Provenance: each value below was estimated by a machine-learned model emulating the named method, and none was calculated or measured. Some random noise has been added.

Note that the ML-HSE06 binding energy (energy released when two neutral defects form a neutral pair) for Br on a host lattice site with an interstitial C atom as its nearest neighbour in silicon is 2.0 eV.
[ML-HSE06] The binding energy for the first-neighbour pair formed by Li occupying one Si site and Al on a host lattice site in silicon (remark: all defects neutral) is 1.8 eV.
Question: For one Zr atom in an interstitial position directly beside a substitutional Be atom in Ge (remark: all defects neutral), what is the defect-defect binding energy in ML-HSE06? Answer: 2.0 eV.
For the neutral-pair binding energy (positive when the pair is more stable than its separate neutral parts) of interstitial W and an extra Ti atom between lattice sites side by side in Ge (Fd-3m), ML-HSE06 yields 1.23 eV.
Entry for the first-neighbour pair formed by one Nb atom in an interstitial position and Au occupying one Si site in silicon: ML-HSE06 binding energy (neutral pair relative to its separate neutral parts, positive if bound) = 2.1 eV.
Turning to Ge containing a single Ru interstitial and Ga on a host lattice site as nearest neighbours, the ML-HSE06 binding energy (cost of moving the two defects far apart, all species neutral) amounts to 0.96 eV.
The short answer is that the ML-HSE06 binding energy for a single C atom replacing Ge immediately neighbouring a single Cr interstitial in SiGe (remark: all defects neutral) is 0.45 eV.
